Surrogate-model predictions

formula	space group	system	theory	remark	result
rutile germanium(IV) oxide	-	Sbᵢ diffusion, charge state +5	ML-predicted HSE06	-	migration barrier 2.06 eV
corundum (aluminum(III) oxide)	-	Fe-Hf pair (Fe_Al–Hf_Al)	ML-estimated HSE06	shallow levels aren't counted	transition level above valence band (+1/0) 3.43 eV
α-quartz silicon(IV) oxide	-	Nb-vacancy pair (Nb_Si–v_Si)	estimated HSE06	-	binding energy (positive if they attract) (Nb_Si(0) + v_Si(-2) → Nb_Si–v_Si(-2)) 3.98 eV
hexagonal La2O3	P-3m1	Li on La's site next to interstitial vanadium (V, which isn't a vacancy)	ML-HSE06	shallow levels aren't counted	transition level above valence band (-1/-2) 4.57 eV
m-zirconium(IV) oxide	-	Be-Li pair (Beᵢ–Liᵢ)	estimated HSE06	shallow levels aren't counted	transition level above valence band (+3/+1) 4.05 eV
rhombohedral lanthanum aluminium oxide	-	Feᵢ diffusion, charge state +3	surrogate r²SCAN	-	migration barrier 1.6 eV
2H-tungsten(IV) sulfide	P6₃/mmc, No. 194	Re-Zn pair (Re_W–Zn_W)	ML-estimated HSE06	-	binding energy (positive if they attract) (Fermi level at the valence band's top) 0.44 eV
CaF2	Fm-3m	Al on Ca's site next to Ga on Ca's site	ML-HSE06	-	binding energy (positive if they attract) (Fermi level at mid-gap) 0.04 eV
anatase (titanium(IV) oxide)	-	Al-Zn pair (Al_Ti–Zn_Ti)	ML-predicted HSE06	-	binding energy (positive if they attract) (Al_Ti(0) + Zn_Ti(+1) → Al_Ti–Zn_Ti(+1)) 0.77 eV
baddeleyite-type hafnium(IV) oxide	-	Se-vacancy pair (Se_O–v_Hf)	ML-HSE06	-	binding energy (positive if they attract) (Se_O(+4) + v_Hf(0) → Se_O–v_Hf(+4)) 7.69 eV
β-carborundum	-	P-Cl pair (P_Si–Clᵢ)	estimated HSE06	-	binding energy (positive if they attract) (between neutral defects) 1.04 eV
diamond-cubic Ge	Fd-3m	Au on Ge's site next to interstitial C	estimated HSE06	-	binding energy (positive if they attract) (Au_Ge(0) + C_i(0) → Au_Ge–C_i(0)) 1.26 eV
C54 titanium disilicide	-	Hf–vacancy pair moving on the Si sublattice	ML-r²SCAN	-	migration barrier 1.96 eV
ordered Hf₀.₅Zr₀.₅O₂	Pc, No. 7	B-W pair (B_Hf–W_Hf), an ordered alloy	surrogate HSE06	shallow levels aren't counted	transition level above valence band (0/-1) 3.78 eV
orthorhombic disilicon dinitride oxide	-	Asᵢ diffusion, charge state 0	ML-predicted r²SCAN	-	migration barrier 0.66 eV
diamond-cubic elemental silicon	-	Crᵢ diffusion, charge state +1	estimated r²SCAN	-	migration barrier 0.86 eV